Rough figures, taken from calculations and perturbed at random

We ran approximate HSE06 on the complex formed by a vacancy on the O sublattice and a substitutional La impurity at the Hf site (V_O–La_Hf) in ferroelectric orthorhombic hafnia and found that its complex binding energy (positive if bound) for (La_Hf–V_O)•• from La_Hf× + V_O•• is 1.03 eV.

We ran approximate HSE06 on the complex formed by a substitutional Hf impurity at the Al site and a substitutional Ca impurity at the Al site (Hf_Al–Ca_Al) in alpha-aluminum oxide and found that its complex binding energy (positive if bound) for (Ca_Al–Hf_Al)′ from Ca_Al′ + Hf_Al× is 0.51 eV.

When the complex formed by a substitutional C impurity at the N site and a substitutional As impurity at the N site (C_N–As_N) in GaN (gallium nitride) is calculated with approximate HSE06, the complex binding energy (positive if bound) for (As_N–C_N)′ from As_N× + C_N′ is -0.46 eV.

When the complex formed by the Na interstitial and a substitutional S impurity at the O site (Na_i–S_O) in quartz (silica) in P3_221, No. 154 is calculated with approximate HSE06, the complex binding energy (positive if bound) for neutral pair from neutral constituents is 0.26 eV.